# Neural-network predictions for known or invented materials (not calculations)

With ML-HSE06, we obtain for a (10-17)-oriented rhombohedral LaAgSeS surface (R-3m) (from the bulk band edges) an IP of 5.7 eV. With ML-r2SCAN+U, we obtain for a (40-41)-oriented surface of rhombohedral Fe2(SeO4)3 (ferric selenate) (R-3) (from the bulk band edges) an IP of 9.1 eV. Calculations on a (-112)-oriented triclinic SrRh2(As2O7)2 surface (P-1) (from the bulk band edges) with ML-HSE06 yield an IP of 7.6 eV. Calculations on a (110)-oriented tetragonal ordered Mg0.5Hg0.5S surface (I-42d) (from the bulk band edges) with ML-r2SCAN+rVV10 yield an IP of 6.4 eV. With ML-HSE06, we obtain for a (110)-oriented orthorhombic RbAgMgSe2 surface (Cmme) (from the bulk band edges) an IP of 4.7 eV. Calculations on a (10-1)-oriented monoclinic C2H3N3S surface (P2_1/c) (from the bulk band edges) with ML-r²SCAN yield an IP of 6.1 eV. Calculations on a (112)-oriented tetragonal Ag2CaSnS4 surface (I-4) (from the bulk band edges) with ML-HSE06 yield an IP of 6.6 eV. Calculations on a (12-1)-oriented β-Ca3Al2N4 surface (from the bulk band edges) with ML-r²SCAN yield an IP of 3.2 eV. With ML-r²SCAN, we obtain for a (010)-oriented orthorhombic ScTa3N6 surface (Pmn2_1) (from the bulk band edges) an IP of 5.9 eV. Calculations on the (001) surface of NaSrBTe3 (P21/c) (from the bulk band edges) with ML-r²SCAN yield an IP of 4.6 eV. With ML-HSE06, we obtain for a (110)-oriented tetragonal BeSiAs2 surface (I-42d) (from the bulk band edges) an IP of 5.6 eV. With ML-HSE06, we obtain for a (11-2)-oriented monoclinic Cs5Na5Ge4Se10 surface (Cm) (from the bulk band edges) an IP of 4.5 eV. With ML-HSE06, we obtain for a (010)-oriented triclinic LaLi(SO4)2 surface (P-1) (from the bulk band edges) an IP of 9.1 eV. Calculations on a (30-1)-oriented monoclinic GeSeS surface (C2) (from the bulk band edges) with ML-HSE06 yield an IP of 6.7 eV. Calculations on the (010) surface of C10H16N2O4 (P21/c) (from the bulk band edges) with ML-r²SCAN yield an IP of 5.7 eV. With ML-HSE06, we obtain for a (001)-oriented surface of monoclinic Mn2P2O7 (dimanganese diphosphate) (C2/m) (from the bulk band edges) an IP of 7.4 eV. Calculations on the (101) surface of LiMgAlP2 (I-4) (from the bulk band edges) with ML-HSE06 yield an IP of 4.9 eV. Calculations on a (10-10)-oriented hexagonal CaZnOSe surface (P6_3mc) (from the bulk band edges) with ML-r²SCAN yield an IP of 5.4 eV. With ML-r2SCAN+U, we obtain for a (11-20)-oriented hexagonal BaSrTaBiO6 surface (P-62m) (from the bulk band edges) an IP of 5.1 eV. With ML-r2SCAN+U, we obtain for a (110)-oriented monoclinic zinc tungsten oxide surface (from the bulk band edges) an IP of 8.5 eV. Calculations on a (100)-oriented orthorhombic CdSb2Nb2O9 surface (Cmc2_1) (from the bulk band edges) with ML-r²SCAN yield an IP of 7.5 eV. With ML-r²SCAN, we obtain for a (010)-oriented monoclinic Gd2VO5 surface (C2/c) (from the bulk band edges) an IP of 3.7 eV. With ML-HSE06, we obtain for a (100)-oriented monoclinic FeTh2Se5 surface (C2/c) (from the bulk band edges) an IP of 5.4 eV. Calculations on a (110)-oriented tetragonal CsRbK2OBr2 surface (I4mm) (from the bulk band edges) with ML-HSE06 yield an IP of 2.7 eV. With ML-r²SCAN, we obtain for a (001)-oriented monoclinic CaCuF4 surface (P2_1) (from the bulk band edges) an IP of 7.3 eV. With ML-HSE06, we obtain for a (001)-oriented orthorhombic CaCu2O4 surface (Pmna) (from the bulk band edges) an IP of 7.9 eV. With ML-HSE06, we obtain for the (010) surface of Cs2CoBr4 (Pnma) (from the bulk band edges) an IP of 7.0 eV. With ML-r²SCAN, we obtain for the (100) surface of YTeF (P21/m) (from the bulk band edges) an IP of 5.2 eV. Calculations on a (100)-oriented monoclinic SrGa4O7 surface (C2/c) (from the bulk band edges) with ML-r²SCAN yield an IP of 6.3 eV. Calculations on the (001) surface of RbLiSrCl4 (P21/m) (from the bulk band edges) with ML-HSE06 yield an IP of 6.7 eV. Calculations on a (11-2)-oriented surface of monoclinic BeScO(VO4) (C2/c) (from the bulk band edges) with ML-HSE06 yield an IP of 8.7 eV. Calculations on a (100)-oriented orthorhombic NpO2Cl surface (Cmcm) (from the bulk band edges) with ML-r2SCAN+rVV10 yield an IP of 7.2 eV.